{"formula": "GaAs1−xSbx (x = 0.9375)/AlxGa1−xSb (x = 0.9375) interface on InP(001)", "xc": "ML-HSE06 + spin-orbit coupling", "predicted band gap E_g of Al0.9375Ga0.0625Sb [eV]": 1.1}
{"formula": "GaAs1−xSbx (x = 0.75)/Al0.6875Ga0.3125As0.6875Sb0.3125 interface on AlAs0.6875Sb0.3125(001)", "xc": "ML-HSE06 + spin-orbit coupling", "predicted band gap E_g of Al0.6875Ga0.3125As0.6875Sb0.3125 [eV]": 1.6}
{"formula": "GaAs/In0.1875Ga0.8125As0.8125P0.1875 interface on AlAs0.9375Sb0.0625(001)", "xc": "ML-HSE06 + spin-orbit coupling", "predicted band gap E_g of In0.1875Ga0.8125As0.8125P0.1875 [eV]": 1.2}
{"formula": "InxAl1−xSb (x = 0.1875)/Al0.5Ga0.5As0.3125Sb0.6875 interface on InAs(001)", "xc": "ML-HSE06 + spin-orbit coupling", "predicted band gap E_g of Al0.5Ga0.5As0.3125Sb0.6875 [eV]": 1.1}